Ca3In2W2O12 [P-4]
functional: ML-HSE06
optical dielectric constant: 4.13

GeSi3C4 [Pmc21], (010) surface
functional: ML-r²SCAN
specific surface energy: 2.57 J m-2